At the ML-DFT (r2SCAN) level, CuRhTeO6 (P-31c) shows an interconnect figure of merit ρλ of 44.5 ×10⁻¹⁶ Ω m². At the ML-DFT (r2SCAN) level, Nb$_{2}$Cr$_{3}$Ga (R$\bar{3}$m, rhombohedral) shows an interconnect figure of merit ρλ of 12.2 ×10⁻¹⁶ Ω m².